# Learned estimates of DFT results for known or invented materials (not first-principles results)

Q: What does ML-r2SCAN+rVV10 give for amorphous Si59P19Sc16In6 oxide (remark: a learned potential made the glass)?
A: The Young's modulus is 64 GPa.

Q: What does ML-r2SCAN+rVV10 give for amorphous Sn0.47Mg0.28Y0.18In0.07O1.595 (remark: a learned potential made the glass)?
A: The Young's modulus is 125 GPa.

Q: What does ML-r2SCAN+rVV10 give for amorphous Si0.93Al0.07OxNy (N/(N+O) = 0.06) (remark: a learned potential made the glass)?
A: The Young's modulus is 80 GPa.

Task: estimate the ML-r2SCAN+rVV10 result for amorphous Hf0.74Ba0.26O1.74 (remark: a learned potential made the glass).
Answer: Young's modulus 97 GPa

Task: estimate the ML-r2SCAN+rVV10 result for amorphous Ge0.63Ti0.37O2 (remark: a learned potential made the glass).
Answer: Young's modulus 60 GPa

Task: estimate the ML-r2SCAN+rVV10 result for amorphous Lu0.51Si0.31Al0.18O1.655 (remark: a learned potential made the glass).
Answer: Young's modulus 105 GPa

Q: What does ML-r2SCAN+rVV10 give for amorphous Sb6Se44Te50 (remark: a learned potential made the glass)?
A: The Young's modulus is 17.3 GPa.

Q: What does ML-r2SCAN+rVV10 give for amorphous Hf22In3Se75 (remark: a learned potential made the glass)?
A: The Young's modulus is 30.3 GPa.

Q: What does ML-r2SCAN+rVV10 give for amorphous S97In3 oxynitride with 16% N (remark: a learned potential made the glass)?
A: The Young's modulus is 43.9 GPa.

Q: What does ML-r2SCAN+rVV10 give for amorphous Ta40Bi35Nb25 oxide (remark: a learned potential made the glass)?
A: The Young's modulus is 68 GPa.

Q: What does ML-r2SCAN+rVV10 give for amorphous Si0.5Al0.33B0.17O1.75 (remark: a learned potential made the glass)?
A: The Young's modulus is 69 GPa.

Task: estimate the ML-DFT-r2SCAN result for amorphous B9Fe85Zn6 (remark: a learned potential made the glass; the modulus is about 15% above a fully relaxed glass's).
Answer: Young's modulus 145 GPa

Task: estimate the ML-r2SCAN+rVV10 result for amorphous Zr0.65Y0.2Sr0.08Ti0.07O1.82 (remark: a learned potential made the glass).
Answer: Young's modulus 124 GPa

Q: What does ML-r2SCAN+rVV10 give for amorphous Si43O48H9 at 2.327 g/cm³ (remark: a learned potential made the glass)?
A: The Young's modulus is 90 GPa.

Task: estimate the ML-r2SCAN+rVV10 result for amorphous Hf47In23N21Zn9 oxide (remark: a learned potential made the glass).
Answer: Young's modulus 119 GPa

Q: What does ML-DFT-r2SCAN give for amorphous Zr53Co33Ni14 (remark: a learned potential made the glass; the modulus is about 15% above a fully relaxed glass's)?
A: The Young's modulus is 85 GPa.